Surrogate-model predictions

Crystal  Theory  Remark  Ideal work of separation [J/m2]
cubic V (100) deposited on orthorhombic FeB (110)  estimated r²SCAN+rVV10  -  5.06
hexagonal Ti3Al (0001) deposited on monoclinic TaSb2 (10-1)  estimated r²SCAN+rVV10  -  2.41
cubic AgBr (100) deposited on cubic Li3NbO4 (100)  estimated r²SCAN+rVV10  -  0.36
orthorhombic SrRuO3 (100) deposited on cubic Co2FeAl (110)  estimated r²SCAN+rVV10  -  2.52
P63/mmc BaNiO3(10-10) on I4/mmm Li2CN2(101)  estimated r²SCAN+rVV10  -  0.73
cubic BeTe (100) deposited on cubic RbGeI3 (110)  estimated r²SCAN+rVV10  -  0.3
cubic Pd (111) deposited on cubic YZn (110)  estimated r²SCAN+rVV10  -  4.25
trigonal CaI2 (0001) deposited on cubic ZnS (111)A  estimated r²SCAN+rVV10  -  0.17
hexagonal ZnO (11-20) deposited on orthorhombic Ca2GeO4 (010)  estimated r²SCAN+rVV10  -  1.24
tetragonal BaHCl (001) deposited on orthorhombic ZnCl2 (010)  estimated r²SCAN+rVV10  -  0.62
hexagonal HfB2 (10-11) deposited on cubic Au (110)  estimated r²SCAN+rVV10  -  2.85
cubic Na (100) deposited on tetragonal CoGa3 (100)  estimated r²SCAN+rVV10  -  1.35
Pm-3m CoAl(110) on R-3m RbHoSe2(10-11)  estimated r²SCAN+rVV10  this method failed a lab check: work of separation  0.82
cubic ZrIr3 (100) deposited on orthorhombic MgB7 (010)  estimated r²SCAN+rVV10  this method failed a lab check: work of separation  3.48
tetragonal Mo3B2 (201) deposited on cubic Cu3TaTe4 (110)  estimated r²SCAN+rVV10  this method failed a lab check: work of separation  1.44
Im-3m V(110) on Fm-3m Al(110)  estimated r²SCAN+rVV10  -  3.54